Estimates, from a fitted model

Columns: ML-estimated volume per atom [Å³]; ML-estimated highest phonon frequency [cm-1]; ML-estimated bulk modulus B [GPa]; ML-estimated Debye temperature [K]; ML-estimated melting temperature [K]
Ti0.1Mn0.9 | 12.81, 338, 125, 440, 1528
K2B7H5O14 | 10.47, 2792, 30.2, 420, 740
HoSi2V2 | 16.28, 427, 124, 430, 2168
Sn2Eu2S5 | 24.4, 307, 46.8, 230, 1289
VH2C3ICs2F2 | 21.0, 2512, 16.6, 160, 771
WK2C2S5O4 | 20.7, 1522, 15.8, 210, 630
Pt2Y2O7 | 11.89, 691, 216, 450, 2078
Eu6P4SnCl6 | 26.1, 319, 39.5, 220, 1237
Re2MgH8O12 | 11.20, 2632, 23.0, 300, 605
BiCs4SbS6 | 35.1, 371, 16.7, 130, 960
Er2TeO2 | 18.74, 491, 90, 270, 2202
Fe7Al2 | 12.22, 332, 140, 440, 1654
Pr0.2Tm0.8CrO3 [#62] | 11.02, 719, 201, 530, 2578
HfFeF6 | 16.40, 652, 50, 300, 1322
K4HoP2O7F3 | 15.75, 1129, 44.7, 340, 1331
SiAgB5O11F [P21/c] | 10.76, 1551, 80, 550, 1070
NaPrAs4O12 | 13.50, 945, 73, 390, 1269
FePt3Si | 14.21, 348, 226, 280, 1533
NiMg7Te8 | 29.7, 277, 38.7, 210, 1272
LiEu3Ge0.08Si0.92Cl3O4 | 18.13, 761, 56, 290, 1387
NaScAs2H2O8 | 12.09, 1671, 57, 430, 1070
Mg2PICl2 | 26.1, 481, 23.5, 220, 853
PrB2Pt3 | 14.40, 630, 196, 310, 1900
Ni0.9V0.1Te | 19.51, 271, 62, 230, 1182
BaRh3 | 19.20, 238, 108, 200, 1527
LaCd2B | 21.2, 460, 70, 230, 1187
GaLi2Rb3Se4 | 27.9, 374, 24.5, 190, 1077
K3Zn20In14 | 21.2, 201, 49.6, 230, 712
Sr7F12Cl2 | 16.86, 354, 66, 350, 1514
MoNd2Pr2O9 | 14.40, 779, 123, 400, 1977
B2H14C4Br2O5 | 10.60, 3413, 12.6, 270, 411
LaSeClO3 [#62] | 17.50, 762, 57, 280, 1171